The (114) surface of MgGa2SnAs4 (I-42m) was studied in ML-r2SCAN+rVV10, where its ionization energy equals 5.22 eV.

Within ML-r2SCAN, the (100) surface of AgGa3O5 (Pna21, #33) is found to have an ionization energy of 6.12 eV.

Within ML-r2SCAN+D4, the (20-1) surface of As2SiSb3 (C2/m) is found to have an ionization energy of 4.67 eV.

Within ML-r2SCAN+U, the (010) surface of BiMnO(VO4) (P-1, #2) is found to have an ionization energy of 5.99 eV.